Estimates for ideal, clean interfaces

{"compound": "orthorhombic Hf3AlN(010) deposited on Fe2P-type Pd2Si(0001)", "method": "ML-predicted r2SCAN+rVV10", "work of separation (WoS) [J m⁻²]": 4.3}